Machine-learning estimates, not calculations

Ti3InN (100) [Pm-3m] grown on PdAs2 (100) [Pa-3] by ML-estimated r²SCAN+rVV10 -> separation work 3.05 J/m2
Cd (0001) [P63/mmc] grown on BN (111)B [F-43m] by ML-estimated r²SCAN+rVV10 (remark: this method failed a lab check: work of separation) -> separation work 1.03 J/m2
Fm-3m ZrC(100) on P42/mnm SnO2(110) by ML-estimated r²SCAN+rVV10 (remark: this method failed a lab check: work of separation) -> separation work 1.46 J/m2
LaH2 (111) [Fm-3m] grown on TiSi2 (001) [Fddd] by ML-estimated r²SCAN+rVV10 -> separation work 1.97 J/m2
Pm-3m FeNi3(111) on Pm-3m ZrRh3(111) by ML-estimated r²SCAN+rVV10 -> separation work 4.32 J/m2
Pm-3n Nb3Sn(100) on I41/amd ThCl4(001) by ML-estimated r²SCAN+rVV10 (remark: this method failed a lab check: work of separation) -> separation work 0.98 J/m2
RbHoS2 (0001) [R-3m] grown on Fe3Al2Si3 (001) [P-1] by ML-estimated r²SCAN+rVV10 -> separation work 0.44 J/m2
Mg2V2O7 (001) [P-1] grown on AlP (111)A [F-43m] by ML-estimated r²SCAN+rVV10 -> separation work 1.32 J/m2
BeSe (110) [F-43m] grown on LaAlO3 (10-14) [R-3c] by ML-estimated r²SCAN+rVV10 -> separation work 2 J/m2
ScSb (100) [Fm-3m] grown on Ca3WO6 (001) [P21/c] by ML-estimated r²SCAN+rVV10 (remark: this method failed a lab check: work of separation) -> separation work 1.08 J/m2
Pm-3m LuMg(111) on 4H SiC(0001)A by ML-estimated r²SCAN+rVV10 (remark: this method failed a lab check: work of separation) -> separation work 4.42 J/m2
Ca3WO6 (10-1) [P21/c] grown on AgLaOS (001) [P4/nmm] by ML-estimated r²SCAN+rVV10 -> separation work 0.75 J/m2
Os (0001) [P63/mmc] grown on Ca4As2O (101) [I4/mmm] by ML-estimated r²SCAN+rVV10 (remark: this method failed a lab check: work of separation) -> separation work 1.83 J/m2
Ir (111) [Fm-3m] grown on LaRh (001) [Cmcm] by ML-estimated r²SCAN+rVV10 -> separation work 3.57 J/m2
Ta2Si (211) [I4/mcm] grown on HoTl (100) [Pm-3m] by ML-estimated r²SCAN+rVV10 -> separation work 3.18 J/m2
ScPt (110) [Pm-3m] grown on In (110) [I4/mmm] by ML-estimated r²SCAN+rVV10 -> separation work 1.71 J/m2